Surrogate-model predictions

{"compound": "3C-SiC", "space_group": "F-43m", "system": "vacancy of C next to interstitial F", "method": "ML-predicted HSE06 hybrid DFT", "remark": "shallow levels aren't counted", "transition level above valence band (+3/+1) [eV]": 0.36}
{"compound": "monoclinic HfO₂", "system": "Al hopping between interstitial positions, 1+ charge state", "method": "estimated r2SCAN meta-GGA", "migration barrier [eV]": 2.56}
{"compound": "monoclinic ZrO₂", "system": "Ru hopping between interstitial positions, 3+ charge state", "method": "ML-HSE06 hybrid DFT", "migration barrier [eV]": 3.25}
{"compound": "θ-Al₂O₃", "system": "Cd incorporated on the Al sublattice adjacent to Cl incorporated on the O sublattice (Cd_Al–Cl_O)", "method": "ML-predicted HSE06 hybrid DFT", "binding energy (positive if they attract) (Cd_Al(0) + Cl_O(+1) → Cd_Al–Cl_O(+1)) [eV]": 0.56}
{"compound": "wurtzite GaN", "space_group": "P6₃mc, hexagonal", "system": "Y incorporated on the Ga sublattice adjacent to a Ga-site vacancy (Y_Ga–V_Ga)", "method": "estimated HSE06 hybrid DFT", "remark": "shallow levels aren't counted", "transition level below conduction band (0/-1) [eV]": 1.74}